Wherever a method is named below, the value is a machine-learned estimate of what it would give, not a calculation or measurement. Some random noise has been added.

Entry for the ($\mathrm{Bi_{Y}}$ + $\mathrm{Ta_{i}}$) complex in C-type yttrium oxide: ML-HSE06 E$_{b}$ (neutral pair from neutral constituents, > 0 is attractive) = about 2.66 eV.
With exchange and correlation described by ML-HSE06, the pair binding energy for neutral pair from neutral constituents (energy released on pairing) for a pair made of the Cu interstitial and Cu on the In site in CuAu-I ordered InGaAs2 (modeled as an ordered alloy) is 0.91 eV.
With the ML-HSE06 functional, the association energy (neutral defects, energy released on pairing) for W(Al)-C(i) in wurtzite AlN works out to 2.1 eV.
The ML-HSE06 value of the complex binding energy (isolated defects minus complex) for neutral defects for interstitial Li next to interstitial N in zinc-blende CdTe (F-43m) is 2.3 eV.
In the case of Nb on Al's site next to interstitial F in theta-Al2O3 (C2/m), the pair binding energy for neutral defects (positive if bound) from ML-HSE06 is 6.5 eV.
Applied to a complex of interstitial Cr and interstitial Nb in zircon-type ZrSiO4, ML-HSE06 gives the binding energy (positive if they attract) (between neutral defects) as 1.7 eV.
Modelling a vacancy of P next to F on P's site in zinc-blende InP (F-43m) with ML-HSE06, one finds that the binding energy (positive if they attract) (between neutral defects) is 1.39 eV.
Based on ML-HSE06, the binding energy (positive if they attract) (between neutral defects) for a titanium–sodium defect pair (Ti_Si–Na_i) in 3C-SiC is estimated at 1.0 eV.
For reference, the ML-HSE06 pairing energy (neutral defects, energy released on pairing) for Sr on Zr's site next to interstitial Al in HfZrO4 (Pc, an ordered alloy) is about 6.12 eV.
In ML-HSE06, the association energy (neutral defects, positive if bound) associated with a Se–Bi defect pair (SeAs–BiAs) in cubic BAs (F-43m, cubic) is about 0.26 eV.
Next is the Ti-Co pair (Ti_i–Co_Ti) in rutile (TiO2), where ML-HSE06 puts the binding energy (positive if they attract) (between neutral defects) at 3.07 eV.
In this work, the binding energy (isolated defects minus complex) for neutral defects for a Ta dopant on an Al site next to a vacant Al site in rhombohedral perovskite LAO at the ML-HSE06 level is 5.48 eV.
Checked the ML-HSE06 pair binding energy (neutral defects, energy cost of separating the pair) for a copper–hydrogen defect pair (Cu_Hf–H_i) in monoclinic ordered Hf0.5Zr0.5O2 (Pc, ordered alloy structure) and got about 4.8 eV.
This section concerns N on O's site next to interstitial Zr in tetragonal SrTiO3 (I4/mcm), whose binding energy (positive if they attract) (between neutral defects) in ML-HSE06 is 3.08 eV.
